Rough figures, taken from calculations and perturbed at random.

Approximate HSE06 3D migration barrier for F migration by the vacancy mechanism in Al2O3 (R-3c, corundum, on O's site, paired with a vacancy of O, charge +3) (remark: The guest and the vacancy have formal charges of one sign, so they may repel, and be kept together only by the definition): 1.38 eV.
For I4/mcm W5Si3(100) on P4/nmm BaHI(001) (remark: this method failed a lab check: work of separation), the work of separation (WoS) expected from approximate r2SCAN+rVV10 is about 0.99 J/m2.
In this work, the change in electron Schottky barrier height for B for Si in plane 5 (site 1, with 4 Si as neighbours) at a contact of amorphous Ti0.50Si0.50 on Si, sample 26 at the approximate r2SCAN (VASP, relaxed, k points: 4) level is about 0.88 eV.
For the nitrogen–scandium complex (N_i–Sc_Ga) in GaN, the double donor level (2+/+) above Ev at the approximate r2SCAN level of theory is about 0.1 eV.
The short answer is that the approximate r2SCAN+rVV10 with HSE06 band edges Ev(bottom layer) - Ev(top layer) for a bilayer with GeH on top of MoTeS (remark: unreliable, as it has next to no gap; this method failed a lab check: barrier for holes) is -1.26 eV.
In the case of Na on Sr's site next to Nb on Ti's site in tetragonal SrTiO3 (I4/mcm) (remark: sensitive to the host's soft mode; the perfect host can distort, which the reference lacks), the complex binding energy for neutral pair from neutral constituents (positive = bound) from approximate HSE06 is about 3.23 eV.
The approximate r2SCAN result for the grain-boundary segregation free energy ΔG_seg of the Sc impurity in HCP Co at T = 850 K is -0.75 eV.
The Ec(insulator) - Ec(semiconductor) obtained with approximate r2SCAN with hybrid band edges for a-Hf0.8Y0.2O1.9 on Si3Ge (remark: a learned potential made the glass; this method failed its lab check) is about 2.31 eV.
At the approximate r2SCAN level, the ΔE_seg per defect for a Σ3(112) grain boundary in W with H in hole 1 and Si for its roomy atom, in a 3-fold cell is about -0.44 eV.
The approximate HSE06 functional places the double donor level (2+/+) above Ev for nitrogen replacing oxygen in alpha-quartz GeO2 (remark: the host may rearrange around N_O(+2)) at about 1.45 eV.
Within approximate r2SCAN, the unrelaxed W_sep for MgRu on amorphous Al2O3 (remark: a learned potential made the glass) comes to 1.56 J/m2.
The approximate r2SCAN value of the energy of the lowest-lying structure found with net charge 0 and pair distance 4.64 Å, referenced to the closest pair for the zirconium–nitrogen complex (Zr_La–N_O) in A-La2O3 is 0.28 eV.
The ΔE_seg per defect obtained with approximate r2SCAN for a Σ5(310) grain boundary in Cu with Si for its tight atom is -0.22 eV.
In the approximate HSE06 description of the Ge/Si(110) interface, the Ec(Ge) - Ec(Si) is about 0.1 eV.
Question: For the tin–vacancy pair moving on the tungsten sublattice in W, what is the single-vacancy formation energy in approximate r2SCAN? Answer: about 3.53 eV.
For C_i migration in hcp Ti, the upper-bound migration barrier for 3D percolation expected from approximate r2SCAN is about 2.10 eV.
When the silicon–oxygen complex (Si_N–O_N) in β-Si3N4 is treated with approximate HSE06, the metastable donor level (+/0) above Ev is 1.69 eV.
